Estimated by a model fitted to DFT

ML-HSE06 predicts that As on C's site next to Pd on C's site in C [Fd-3m] (remark: shallow levels aren't counted) has a ε(+2/+1) referenced to the valence band edge of 0.05 eV.
surrogate HSE06 predicts that Lu on Hf's site next to Nb on Hf's site in polar orthorhombic HfO2 (remark: shallow levels aren't counted) has a -3/-4 thermodynamic level (from VBM) of 5.87 eV.
ML-estimated HSE06 gives Mg in place of one Ti atom paired with Te substituting for O in rutile TiO2 [P42/mnm] (remark: shallow levels aren't counted) a transition level above valence band (+6/+4) of 0.54 eV.
surrogate HSE06 gives P on C's site next to interstitial Be in 4H-SiC [P63mc] (remark: shallow levels aren't counted) a transition level above valence band (+3/+1) of 1.39 eV.